Predictions of a model fitted to DFT for real and hypothetical materials:

[ML-r2SCAN meta-GGA] Pd2Cu5Ag2 in C2/m, (101) surface: workfunction = 4.7 eV